ML estimates for materials that may not exist (not calculations):

ML-r2SCAN+rVV10 run on NpLiCl5 (#15) finished: effective mass of holes = 14.2 m_e
ML-r2SCAN+rVV10 run on TiTl3Cl7 (#8) finished: effective mass of holes = 1.17 m_e
ML-DFT-r2SCAN run on Y3SBr7 (P3m1) finished: effective mass of holes = 2.76 m_e
ML-r2SCAN+U run on lanthanum nickel manganite (#225) finished: effective mass of holes = 0.79 m_e
ML-DFT-r2SCAN run on NbRb2F6 (#38) finished: effective mass of holes = 27.2 m_e
ML-r2SCAN+rVV10 run on Rb2LiSbS4 (I-42m) finished: effective mass of holes = 2.07 m_e
ML-r2SCAN+rVV10 run on RbBa2InAs2Au2 (P-1) finished: effective mass of holes = 0.89 m_e
ML-DFT-r2SCAN run on Sc4Rb6K3F21 (#225) finished: effective mass of holes = 20.9 m_e
ML-r2SCAN+U+rVV10 run on C2H18CoGe2O12S2 (#2) finished: effective mass of holes = 20.9 m_e
ML-r2SCAN+rVV10, averaged at 300 K run on CdNaCsGeO4 (#2) finished: mean hole effective mass mh* = 7.2 m_e
ML-r2SCAN+U run on CrScNa2O4 (#9) finished: effective mass of holes = 9.6 m_e
ML-HSE06 with spin-orbit coupling where it matters, averaged at 300 K, over all directions run on thallium monosulfide (#12) finished: average hole effective mass (HSE06) = 0.47 m_e